# A fitted model's guesses for materials that may not exist (not first-principles results)

an ML model of the study of adsorption in HSE06 (starting from r2SCAN's structures) predicts that the (010) surface of TiCu3 in Cmcm has an adsorption energy of OH by HSE06 of -1.57 eV.

an ML model of the study of adsorption in HSE06+D4 (starting from r2SCAN's structures) predicts that the (011) surface of Pr2TeO6 in P212121 has an adsorption energy of H by HSE06+D4 of -1.09 eV.

ML-RPBE gives the (01-15) surface of Mn2Pd2C in R-3m an adsorption energy of H by RPBE of -0.38 eV.

ML-RPBE predicts that the (221) surface of beta-W-type Nb3In has an adsorption energy of O by RPBE of -2.42 eV.